Within ML-r2SCAN meta-GGA, a dilute Pd solute in Sn (I41/amd) is found to have an enthalpy of dissolution of the solute from its elemental form of -0.49 eV.

amorphous La0.6Hf0.4O1.7 on 4H-SiC was studied in ML-r2SCAN with hybrid band edges (remark: a learned potential made the glass; this method failed a lab check), where its ΔE<sub>c</sub> (insulator relative to the semiconductor) equals 0.45 eV.